Neural-network predictions for known or invented materials.

* KAuSe (space group Cmcm), selenium-site carbon: ML-HSE06 hybrid DFT (remark: further charges may be stable) (0/1-) charge transition level above the VBM 2.05 eV
* SrGa2TiO6 (space group Pna2_1), gallium vacancy: ML-r2SCAN with HSE06 band edges (remark: further charges may be stable) (0/1-) charge transition level above the VBM 1.92 eV
* Cd3ZnTe4 (space group I-42m), tellurium-site nitrogen: ML-r2SCAN+rVV10 with HSE06 band edges (remark: further charges may be stable) (0/1-) charge transition level above the VBM 0.04 eV
* Ge (space group P63/mmc), N on Ge's site: ML-HSE06 hybrid DFT (remark: further charges may be stable) (0/1-) charge transition level above the VBM 0.16 eV
* Ag2BeSiS4 (space group I-4), silicon-site aluminum: ML-r2SCAN with HSE06 band edges (remark: further charges may be stable) (0/1-) charge transition level above the VBM 0.31 eV
* SrGa2Si2O8 (space group C2/c), gallium-on-silicon antisite defect: ML-r2SCAN with HSE06 band edges (remark: further charges may be stable) (0/1-) charge transition level above the VBM 1.73 eV
* CuAl4Sb3Te2 (space group I-4m2), At on Te's site: ML-HSE06 hybrid DFT (remark: further charges may be stable) (0/1-) charge transition level above the VBM 1.45 eV
* MgGeAs2 (space group I-42d), arsenic-on-germanium antisite defect: ML-HSE06 hybrid DFT (remark: further charges may be stable) (0/1-) charge transition level above the VBM 1.39 eV
* SrLaCuS3 (space group C2/c), lanthanum-site magnesium: ML-r2SCAN with HSE06 band edges (remark: further charges may be stable) (0/1-) charge transition level above the VBM 0.33 eV
* C12H13F3N2O5 (space group P-1), S on F's site: ML-r2SCAN+rVV10 with HSE06 band edges (remark: further charges may be stable) (0/1-) charge transition level above the VBM 2.46 eV
* BaWTeO5F2 (space group P2_1/c), hydrogen at an interstitial site: ML-r2SCAN with HSE06 band edges (remark: further charges may be stable) (0/1-) charge transition level above the VBM 4.09 eV
* LuTaO4 (space group P2/c), Al on O's site: ML-HSE06 hybrid DFT (remark: further charges may be stable) (0/1-) charge transition level above the VBM 4.16 eV